These calculated values have been blurred a little, so none is exact.

Going by approximate DFT-r2SCAN, the top of the highest hop in which the guest moves for migration of the Cl_O–Vac_O pair in rhombohedral AlLaO3 (3+ charge state) (remark: The guest and the vacancy have formal charges of one sign, so they may repel, and be kept together only by the definition) should be 0.70 eV.
The segregation energy (from the interior of Si) for substitutional Se on Ge or Si sites at the Si0.5Ge0.5/Si(111) interface (0.65×10¹⁴ per cm²) (remark: the alloy is an ordered stand-in), according to approximate DFT-r2SCAN, is 0.05 eV.
Property: conduction offset (film less substrate); system: a film of hexagonal BN(0001) on MoSe2(0001); approximate r2SCAN+rVV10 with HSE06 band edges value: 2.69 eV.
Density functional theory with approximate DFT-r2SCAN puts the segregation energy (from the interior of Si) for Cl as an interstitial at the interface of GaP on Si(001) (1.69×10¹⁴ per cm²) at about 0.0 eV.
Checked the approximate DFT-HSE06 metastable transition level above valence band (+5/+4) for the point defect N_O in HfO4Zr (Pc, an ordered alloy) (remark: the host may rearrange around N_O(+5); N_O(+5) may not be converged) and got about 1.62 eV.
Note on the C_O-H_i associate in baddeleyite-type HfO2: transition level above valence band (+3/+1) with approximate PBE0 is 2.6 eV.
According to approximate HSE06 + spin-orbit coupling, the hole barrier from the first layer into the second for the Zn0.25Cd0.5Mg0.25Te/HgZnTe (62.5% Hg) interface on Cd0.375Mg0.625Te(110) equals -0.62 eV.
The approximate DFT-r2SCAN result for the segregation energy per defect of the W Σ11(332) GB with co-segregated interstitial B (site 2), interstitial O (site 3) and substitutional Si (loose site) is -2.04 eV.
If approximate PBE0 is used for the C_Si-H_i associate in α-quartz O2Si (P3221), the resulting binding energy (positive if they attract) (C_Si(0) + H_i(+1) → C_Si–H_i(+1)) is about 1.1 eV.
The free energy of segregation to grain boundaries obtained with approximate DFT-r2SCAN for Rh dissolved in Co (hcp) at 600 K is -0.33 eV.
Approximate r2SCAN+rVV10 with HSE06 band edges | 1L-PtSTe/1L-PtSe2 | electron barrier from the lower sheet into the upper | 0.5 eV
Property: segregation energy at the deepest site; system: Li in Mo at 600 K; approximate DFT-r2SCAN value: about -1.5 eV.
The metastable transition level above valence band (+1/0) obtained with approximate DFT-r2SCAN for the F_O-Vac_O associate in zircon (O4SiZr) is about 4.7 eV.
The approximate PBE0 data give the binding energy (positive if they attract) (Ti_Al(0) + H_i(-1) → Ti_Al–H_i(-1)) for the Ti_Al-H_i associate in wurtzite AlN as 0.8 eV.
For the Li_Ga-Li_i associate in β-Ga2O3, the approximate DFT-r2SCAN transition level above valence band (+1/0) is about -0.4 eV.
Based on approximate HSE06 + spin-orbit coupling, the electron barrier from the first layer into the second for Al0.8125Ga0.1875As0.75Sb0.25/Al0.6875Ga0.3125As0.625Sb0.375 on InP(001) is estimated at about 0.27 eV.
This section concerns the Be_B-C_N associate in h-BN, whose binding energy (positive if they attract) (Fermi level at mid-gap) in approximate DFT-HSE06 is -1.14 eV.
For migration of the K interstitial in diamond-cubic Ge (1+ charge state), the approximate DFT-r2SCAN migration barrier (in all three dimensions) is about 1.69 eV.
